Surrogate-model predictions

Within ML-predicted HSE, the complex formed by S incorporated on the O sublattice and As incorporated on the O sublattice in β-Ga2O3 in C2/m (remark: shallow levels aren't counted) is found to have an acceptor level (0/1-) above E_v of 2.86 eV.
Within ML-estimated HSE, the complex formed by Be incorporated on the W sublattice and Be incorporated on the W sublattice in 2H-WS2 in P63/mmc (remark: shallow levels aren't counted) is found to have an acceptor level (0/1-) above E_v of 0.36 eV.
Within ML-estimated HSE, Ag on Si's site next to interstitial H in α-quartz SiO2 in P3221 (remark: shallow levels aren't counted) is found to have a donor level (1+/0) above E_v of 0.73 eV.
Within ML-estimated HSE, the complex formed by N incorporated on the O sublattice and Cl incorporated on the O sublattice in tetragonal GeO2 (remark: shallow levels aren't counted) is found to have a transition level (4+/1+) above E_v of 0.15 eV.
The complex formed by Ti incorporated on the Ce sublattice and C incorporated on the Ce sublattice in fluorite CeO2 was studied in ML-predicted HSE (remark: shallow levels aren't counted), where its transition level (5+/4+) above E_v equals 0.12 eV.
Within ML-estimated HSE, the complex formed by a Na interstitial and a C self-interstitial in cubic diamond (C) (remark: shallow levels aren't counted) is found to have a donor level (1+/0) above E_v of 2.4 eV.
The complex formed by N incorporated on the Se sublattice and La incorporated on the W sublattice in 2H-WSe2 in P63/mmc was studied in ML-estimated HSE (remark: shallow levels aren't counted), where its double acceptor level (1-/2-) above E_v equals 0.89 eV.
O on Si's site next to interstitial N in 4H-SiC in P63mc was studied in surrogate HSE (remark: shallow levels aren't counted), where its acceptor level (0/1-) above E_v equals 2.4 eV.
C on N's site next to Lu on Ga's site in wurtzite GaN in P63mc was studied in ML-predicted HSE (remark: shallow levels aren't counted), where its transition level (3+/0) above E_v equals 0.29 eV.
The complex formed by Ga incorporated on the Ca sublattice and Be incorporated on the Ca sublattice in alpha-CaF2 was studied in ML-estimated HSE (remark: shallow levels aren't counted), where its triple acceptor level (2-/3-) above E_v equals 9.12 eV.
Within estimated HSE, the complex formed by Si incorporated on the O sublattice and S incorporated on the O sublattice in alpha-SnO (remark: shallow levels aren't counted) is found to have a transition level (4+/0) above E_v of 0.28 eV.
Cd on La's site next to a vacancy of La in rhombohedral LaAlO3 in R-3c was studied in surrogate HSE (remark: shallow levels aren't counted), where its triple acceptor level (2-/3-) above E_v equals 1 eV.
The complex formed by a Co interstitial and an O-site vacancy in HfSiO4 in I41/amd was studied in ML-predicted HSE (remark: shallow levels aren't counted), where its triple acceptor level (2-/3-) above E_v equals 6.56 eV.
The complex formed by a C interstitial and Ga incorporated on the O sublattice in cubic Y2O3 in Ia-3 was studied in ML-HSE (remark: shallow levels aren't counted), where its transition level (5+/3+) above E_v equals 1.59 eV.
As on Hf's site next to interstitial Fe in monoclinic HfO2 in P21/c was studied in estimated HSE (remark: shallow levels aren't counted), where its triple donor level (3+/2+) above E_v equals 2.24 eV.
The complex formed by an O-site vacancy and Ba incorporated on the La sublattice in hexagonal La2O3 was studied in surrogate HSE (remark: shallow levels aren't counted), where its acceptor level (0/1-) above E_v equals 4.38 eV.
The complex formed by a Ni interstitial and Si incorporated on the Sn sublattice in rutile SnO2 in P42/mnm was studied in surrogate HSE (remark: shallow levels aren't counted), where its triple donor level (3+/2+) above E_v equals 0.08 eV.
The complex formed by O incorporated on the N sublattice and Nb incorporated on the B sublattice in cubic BN was studied in ML-HSE (remark: shallow levels aren't counted), where its double donor level (2+/1+) above E_v equals 2.39 eV.
The complex formed by Si incorporated on the In sublattice and As incorporated on the O sublattice in bixbyite In2O3 in Ia-3 was studied in ML-HSE (remark: shallow levels aren't counted), where its transition level (6+/4+) above E_v equals 0.88 eV.
Pt on Si's site next to interstitial F in zinc-blende SiGe in F-43m (an ordered alloy) was studied in surrogate HSE (remark: shallow levels aren't counted), where its double acceptor level (1-/2-) above E_v equals 0.89 eV.
Within ML-estimated HSE, the complex formed by Nb incorporated on the In sublattice and N incorporated on the P sublattice in zinc-blende InP in F-43m (remark: shallow levels aren't counted) is found to have a double donor level (2+/1+) above E_v of 0.53 eV.
Within estimated HSE, Li on Hf's site next to Sb on Zr's site in HfZrO4 in Pc (an ordered alloy) (remark: shallow levels aren't counted) is found to have a transition level (0/2-) above E_v of 1.45 eV.
The complex formed by N incorporated on the S sublattice and F incorporated on the S sublattice in zinc-blende ZnS was studied in ML-estimated HSE (remark: shallow levels aren't counted), where its transition level (0/2-) above E_v equals 3.14 eV.
Within ML-HSE, the complex formed by a Fe interstitial and C incorporated on the O sublattice in θ-Al2O3 in C2/m (remark: shallow levels aren't counted) is found to have a transition level (6+/4+) above E_v of 0.43 eV.
Within estimated HSE, Ba on Mo's site next to Y on Mo's site in 2H-MoS2 in P63/mmc (remark: shallow levels aren't counted) is found to have a double acceptor level (1-/2-) above E_v of 0.91 eV.
The complex formed by an O self-interstitial and a Be interstitial in monoclinic ZrO2 in P21/c was studied in surrogate HSE (remark: shallow levels aren't counted), where its transition level (2+/0) above E_v equals 1.82 eV.
The complex formed by a Cr interstitial and an As-site vacancy in zinc-blende GaAs was studied in surrogate HSE (remark: shallow levels aren't counted), where its double donor level (2+/1+) above E_v equals 0.09 eV.
Interstitial Cu next to interstitial Mn in diamond cubic Si in Fd-3m was studied in ML-estimated HSE (remark: shallow levels aren't counted), where its donor level (1+/0) above E_v equals 0.7 eV.
The complex formed by substitutional Sb and substitutional C in diamond-cubic Ge in Fd-3m was studied in surrogate HSE (remark: shallow levels aren't counted), where its donor level (1+/0) above E_v equals 0.64 eV.
Within ML-HSE, the complex formed by a Ga-site vacancy and Be incorporated on the Ga sublattice in zinc-blende GaP (remark: shallow levels aren't counted) is found to have a transition level (3-/4-) above E_v of 1.72 eV.
The complex formed by Na incorporated on the Sc sublattice and K incorporated on the Sc sublattice in C-type Sc2O3 was studied in estimated HSE (remark: shallow levels aren't counted), where its donor level (1+/0) above E_v equals 0.58 eV.